Surrogate-model predictions

When Sc on La's site next to interstitial Mn in rhombohedral LaAlO3 (R-3c) is calculated with estimated HSE06 (remark: shallow levels aren't counted), the transition level above valence band (+3/+2) is 1.86 eV.

When P on O's site next to Y on Zr's site in monoclinic ZrO2 (P21/c) is calculated with ML-estimated HSE06 (remark: shallow levels aren't counted), the transition level above valence band (+4/+2) is 2.4 eV.

When the complex formed by selenium substituting for oxygen and lithium in an interstitial position (Se<sub>O</sub>–Li<sub>i</sub>) in monoclinic hafnium(IV) oxide (P2<sub>1</sub>/c, no. 14) is calculated with ML-estimated HSE06 (remark: shallow levels aren't counted), the transition level above valence band (+1/-1) is 5.25 eV.

We ran ML-HSE06 on As on N's site next to Zr on Al's site in wurtzite AlN (P63mc) (remark: shallow levels aren't counted) and found that its transition level above valence band (+1/0) is 4.31 eV.

We ran estimated HSE06 on the complex formed by calcium substituting for magnesium and antimony substituting for magnesium (Ca<sub>Mg</sub>–Sb<sub>Mg</sub>) in B1 magnesium monoxide (remark: shallow levels aren't counted) and found that its transition level above valence band (+3/+2) is 2.84 eV.

We ran ML-estimated HSE06 on the complex formed by tantalum substituting for aluminum and titanium substituting for aluminum (Ta<sub>Al</sub>–Ti<sub>Al</sub>) in α-aluminum(III) oxide (R-3c, no. 167) (remark: shallow levels aren't counted) and found that its transition level above valence band (+1/0) is 5.41 eV.

We ran estimated HSE06 on the complex formed by molybdenum substituting for gallium and hydrogen in an interstitial position (Mo<sub>Ga</sub>–H<sub>i</sub>) in β-gallium sesquioxide (C2/m, no. 12) (remark: shallow levels aren't counted) and found that its transition level above valence band (+4/+3) is 1.08 eV.

We ran ML-HSE06 on the complex formed by nitrogen substituting for oxygen and phosphorus substituting for hafnium (N<sub>O</sub>–P<sub>Hf</sub>) in HfZrO<sub>4</sub> (hafnium zirconate) (Pc, no. 7) (chemically ordered alloy) (remark: shallow levels aren't counted) and found that its transition level above valence band (0/-2) is 4.59 eV.

We ran ML-predicted HSE06 on the complex formed by a gallium self-interstitial and an oxygen self-interstitial (Ga<sub>i</sub>–O<sub>i</sub>) in InGaZnO<sub>4</sub> (indium gallium zinc oxide) (P2/m, no. 10) (chemically ordered alloy) (remark: shallow levels aren't counted) and found that its transition level above valence band (+3/+1) is 1.27 eV.

We ran estimated HSE06 on the complex formed by phosphorus substituting for silicon and tellurium substituting for carbon (P<sub>Si</sub>–Te<sub>C</sub>) in 3C-carborundum (F-43m, no. 216) (remark: shallow levels aren't counted) and found that its transition level above valence band (+3/+2) is 1.69 eV.

When the complex formed by carbon in an interstitial position and lithium in an interstitial position (C<sub>i</sub>–Li<sub>i</sub>) in α-quartz silicon(IV) oxide is calculated with estimated HSE06 (remark: shallow levels aren't counted), the transition level above valence band (+3/+2) is 1.07 eV.

We ran estimated HSE06 on F on N's site next to Si on B's site in BN (F-43m) (remark: shallow levels aren't counted) and found that its transition level above valence band (+1/0) is 4.33 eV.

We ran ML-estimated HSE06 on the complex formed by a silicon-site vacancy and cobalt in an interstitial position (V<sub>Si</sub>–Co<sub>i</sub>) in zircon-type hafnium(IV) silicate (remark: shallow levels aren't counted) and found that its transition level above valence band (+3/+2) is 0.33 eV.

When the complex formed by substitutional aluminum and substitutional fluorine (Al<sub>Ge</sub>–F<sub>Ge</sub>) in diamond-cubic germanium (Fd-3m, no. 227) is calculated with estimated HSE06 (remark: shallow levels aren't counted), the transition level above valence band (+1/0) is 0.32 eV.

We ran ML-predicted HSE06 on P on Si's site next to interstitial C in diamond cubic Si (Fd-3m) (remark: shallow levels aren't counted) and found that its transition level above valence band (+1/0) is 0.57 eV.

When the complex formed by an oxygen-site vacancy and nitrogen in an interstitial position (V<sub>O</sub>–N<sub>i</sub>) in tetragonal strontium titanium trioxide is calculated with ML-predicted HSE06 (remark: shallow levels aren't counted), the transition level above valence band (+5/+4) is 0.84 eV.